Within ML-r2SCAN+rVV10, amorphous Sc36Hf33Ge31 oxide (remark: a learned potential made the glass) is found to have a mass density of 5.97 g/cm^3. KTlMg<sub>2</sub>F<sub>6</sub> (No. 123) was studied in ML-r2SCAN meta-GGA, where its heat of formation equals -3.33 eV atom⁻¹. The H<sub>i</sub> defect in PtSiSb (No. 61) was studied in ML-DD-RSH-CAM (remark: further charges may be stable), where its transition level ε(+/0) measured from the VBM equals 0.23 eV. Cs<sub>3</sub>Cd<sub>2</sub>Cl<sub>5</sub> (No. 62) was studied in ML-r2SCAN+rVV10, where its average electron effective mass equals 0.70 mₑ. KAgMo3O10 (Pnma) was studied in ML-r2SCAN+U and HSE06, where its static dielectric constant ε<sub>0</sub> equals 13.7. The (11-20) facet of Li<sub>3</sub>CuF<sub>6</sub> (No. 148) was studied in ML-r2SCAN+U+rVV10, where its VBM depth below vacuum equals 8.45 eV. the junction between indium phosphide and Al<sub>x</sub>Ga<sub>1−x</sub>As (x = 0.375), (001) orientation, at the in-plane lattice constant of In<sub>0.25</sub>Al<sub>0.75</sub>As was studied in ML-HSE06 + SOC (remark: this method failed a lab check), where its conduction band lineup (Al<sub>0.375</sub>Ga<sub>0.625</sub>As measured from InP) equals 0.36 eV. Within ML-r2SCAN meta-GGA, InGaAs<sub>2</sub>(001) contacted by PdCu is found to have an interfacial energy per unit area (γ<sub>int</sub>) of 0.18 J m⁻². YMgTaF<sub>10</sub> (No. 122) was studied in ML-r2SCAN+rVV10, where its predicted E<sub>gap</sub> equals 6.45 eV. Within ML-r2SCAN meta-GGA, Ce<sub>3</sub>Sn<sub>3</sub>Bi<sub>4</sub>Pt<sub>5</sub> (No. 164) is found to have a predicted E<sub>gap</sub> of 0.00 eV. The Al<sub>Ti</sub> defect in PZT 20/80 (No. 35) was studied in ML-r2SCAN with HSE06 band edges (remark: further charges may be stable), where its transition level ε(+/0) measured from the VBM equals 0.10 eV. Within ML-HSE06 + SOC, the junction between In<sub>0.1875</sub>Al<sub>0.625</sub>Ga<sub>0.1875</sub>N and In<sub>x</sub>Ga<sub>1−x</sub>N (x = 0.25), (10−10) orientation, at the in-plane lattice constant of GaN (remark: this method failed a lab check) is found to have a conduction band lineup (In<sub>0.25</sub>Ga<sub>0.75</sub>N measured from In<sub>0.1875</sub>Al<sub>0.625</sub>Ga<sub>0.1875</sub>N) of -0.72 eV. Rh5Zn2Sn (I4/mmm) was studied in ML-r2SCAN meta-GGA, where its heat of formation equals -0.34 eV atom⁻¹. amorphous Hf18Te82 was studied in ML-r2SCAN+rVV10 (remark: a learned potential made the glass), where its formation energy equals -0.25 eV atom⁻¹. Pm-3m PrMg(111) on P21/m HfSe3(001) was studied in ML-r2SCAN+rVV10 with HSE06 band edges (remark: this method failed a lab check; 4f levels left out), where its Schottky barrier height for electrons equals -0.02 eV. Rb2Ra3Co2Sb2S10 (C2/m) was studied in ML-r2SCAN+rVV10 (remark: without LO-TO splitting), where its maximum zone-center phonon frequency (no LO-TO splitting) equals 405 cm-1.